Estimated by a model fitted to DFT

* tetragonal ZrAl3 (001) with an orthorhombic ZrPtGe (001) overlayer: ML-r²SCAN+rVV10 interface separation energy 3.7 J/m2